Machine-learning estimates, not calculations

[ML-estimated r²SCAN+rVV10] Pt (001)/TiO2 (110) (rutile structure) interface (remark: this method failed a lab check: a work of adhesion's change between two substrates): work of interfacial separation per unit area = 1.1 J m-2
[ML-estimated r²SCAN+rVV10] Imma Zn2SnO4(001) [spinel (100)] on F-43m TiPtGe(110): interface separation energy = 2.6 J m-2
[ML-estimated r²SCAN+rVV10] P6/mmm SrAg5 (0001)/I4/mcm Ta5Si3 (110): interface separation energy = 2.6 J m-2
[ML-estimated r²SCAN+rVV10] P-62m Pd2Si (0001)/I4/mmm MoSi2 (101): interface separation energy = 3.2 J m-2